Machine-learning estimates, not calculations

With ML-estimated HSE06, we obtain for the Hf_Zr-Cr_i pair in monoclinic ZrO2 (remark: shallow levels aren't counted) an energy of the -1/-2 transition above the valence band top of 5.18 eV.
Calculations on Be on Al's site next to Sr on Al's site in zinc-blende AlAs (space group F-43m) with ML-predicted HSE06 (remark: shallow levels aren't counted) yield a transition level for 0/-1 relative to the VBM of 0.58 eV.
Calculations on Li on Si's site next to P on N's site in β-Si3N4 with ML-HSE06 (remark: shallow levels aren't counted) yield a +1/0 ionization level above the VBM of 1.97 eV.
With ML-estimated HSE06, we obtain for a nearest-neighbor pair of a Ni interstitial and a vacant Sn site in rutile SnO2 (remark: shallow levels aren't counted) a ε(+1/0) above the valence band maximum of 1.3 eV.
Calculations on an interstitial vanadium atom adjacent to a lattice vacancy in diamond cubic Si with ML-HSE (remark: shallow levels aren't counted) yield a transition level above valence band (+1/0) of 0.35 eV.
Calculations on a single Nb atom replacing Al adjacent to a vacant N site in wurtzite AlN with estimated HSE06 (remark: shallow levels aren't counted) yield a +1/0 ionization level above the VBM of 3.34 eV.
With surrogate HSE06, we obtain for a Fe_i interstitial beside a F interstitial in cuprite Cu2O (remark: shallow levels aren't counted) an energy of the +1/0 transition above the valence band top of 1.03 eV.
Calculations on Ge on Al's site next to interstitial Co in sapphire (Al2O3) with ML-HSE06 (remark: shallow levels aren't counted) yield a transition level above valence band (-3/-4) of 7.99 eV.